Within ML-DFT-r2SCAN, a-Si–Mg–O (30.3 at.% Si, 4.5 at.% Mg and 65.2 at.% O) (remark: a learned potential made the glass) is found to have a ΔEf of -2.91 eV atom⁻¹.
Within ML-DFT-r2SCAN, a-Mg–Al–Ta–O (31.1 at.% Mg, 8.9 at.% Al, 4.4 at.% Ta and 55.6 at.% O) (remark: a learned potential made the glass) is found to have a ΔEf of -2.90 eV atom⁻¹.
amorphous Ge17Ga13S49Sb21 was studied in ML-r²SCAN+D3 (remark: a learned potential made the glass), where its ΔEf equals -0.31 eV atom⁻¹.
Within ML-DFT-r2SCAN, a-Si–Sc–O–N (31 at.% Si, 7.3 at.% Sc, 39.5 at.% O and 22.2 at.% N) (remark: a learned potential made the glass) is found to have a ΔEf of -2.29 eV atom⁻¹.